Estimates for ideal, clean interfaces

Crystal	Functional	Remark	Work of separation [J/m²]
scandium arsenide (100) [Fm-3m]/molybdenum diselenide (0001) [P63/mmc] interface	ML-estimated r2SCAN+rVV10	this method failed a lab check: work of separation	0.36
P3121 GaAsO4(01-12) on I4/mmm Sr4As2O(001)	ML-estimated r2SCAN+rVV10	-	1.15
YPt2(110) [Fd-3m]/thorium(111) [Fm-3m] interface	ML-estimated r2SCAN+rVV10	-	3.62
indium monosulfide (101) [Pnnm]/barium calcium tungstate (101) [I4/m] interface	ML-estimated r2SCAN+rVV10	-	1.2
ruthenium aluminide (110)/molybdenum disilicide (001) stack	ML-estimated r2SCAN+rVV10	this method has passed no lab check, and failed one on pairs that react	4.2
Ta2AlC(0001) [P63/mmc]/calcium fluoride (110) [Fm-3m] interface	ML-estimated r2SCAN+rVV10	this method failed a lab check: work of separation	0.82
tungsten(100) [Pm-3n]/Hf3Ge2(100) [P4/mbm] interface	ML-estimated r2SCAN+rVV10	-	4.85
aluminum fluoride (01-12) [R-3c]/gallium fluoride (10-14) [R-3c] interface	ML-estimated r2SCAN+rVV10	-	1.09
I-42d ZnSiAs2(101) on I-42d CuGaSe2(101)	ML-estimated r2SCAN+rVV10	-	0.65
P4/mbm Hf3Ge2(100) on Pm-3m Ba3SnO(110)	ML-estimated r2SCAN+rVV10	-	1.28
P21 Te2O5(100) on P4/nmm LaCuOSe(101)	ML-estimated r2SCAN+rVV10	-	1.21
rhodium(111) [Fm-3m]/sodium(111) [Im-3m] interface	ML-estimated r2SCAN+rVV10	-	1.69
scandium trialuminide (111) [Pm-3m]/lead chlorofluoride (001) [P4/nmm] interface	ML-estimated r2SCAN+rVV10	this method failed a lab check: work of separation	0.47
Cu3Au(111)/Ti-ended pentatitanium trisilicide (10−11) stack	ML-estimated r2SCAN+rVV10	this method has passed no lab check, and failed one on pairs that react	3.3
lead(111)/calcium zirconate (001) stack	ML-estimated r2SCAN+rVV10	this method failed a lab check: a work of adhesion's change between two substrates	0.53
dimolybdenum nitride (001) [I41/amd]/Ca4Sb2O(001) [I4/mmm] interface	ML-estimated r2SCAN+rVV10	this method failed a lab check: work of separation	1.2
SiGe(110) [F-43m]/Ba2ZrO4(001) [I4/mmm] interface	ML-estimated r2SCAN+rVV10	-	0.63
nickel(111)/Li-ended lithium aluminate (101) stack	ML-estimated r2SCAN+rVV10	this method failed a lab check: a work of adhesion's change between two substrates	0.82
scandium antimonide (100) [Fm-3m]/Mo3Ge(110) [Pm-3n] interface	ML-estimated r2SCAN+rVV10	-	2.52
Cmcm NiB(111) on Fm-3m Pd(100)	ML-estimated r2SCAN+rVV10	-	4
lanthanum(001)/diamond-structured carbon(111) stack	ML-estimated r2SCAN+rVV10	this method failed its lab check	1.73
P6/mmm TaB2(0001) on Pm-3m TmMg(100)	ML-estimated r2SCAN+rVV10	-	4.28
CaGeN2(110) [I-42d]/4H silicon carbide (10-10) interface	ML-estimated r2SCAN+rVV10	-	2.16
Pm-3m NdZn(110) on P63/mmc Zr(0001)	ML-estimated r2SCAN+rVV10	-	2.71
PdHg(101) [P4/mmm]/yttrium disilicide (103) [I41/amd] interface	ML-estimated r2SCAN+rVV10	-	2.09
Zr5Te6(11-20) [P-3m1]/BaNbO3(110) [Pm-3m] interface	ML-estimated r2SCAN+rVV10	-	1.39
scandium trialuminide (111) [Pm-3m]/praseodymium oxyiodide (001) [P4/nmm] interface	ML-estimated r2SCAN+rVV10	this method failed a lab check: work of separation	0.27
titanium aluminide (001) [P4/mmm]/RbNdSe2(10-14) [R-3m] interface	ML-estimated r2SCAN+rVV10	this method failed a lab check: work of separation	1.51
P42/mnm MoO2(001) on Fm-3m BaS(100)	ML-estimated r2SCAN+rVV10	this method failed a lab check: work of separation	0.9
HoMg(100) [Pm-3m]/zirconium dihydride (112) [I4/mmm] interface	ML-estimated r2SCAN+rVV10	-	2.28
tin(100)/lithium chloride (001) stack	ML-estimated r2SCAN+rVV10	this method failed a lab check: a work of adhesion's change between two substrates	0.28
chromium monoboride (111) [Cmcm]/ThNi2(10-11) [P6/mmm] interface	ML-estimated r2SCAN+rVV10	-	3.72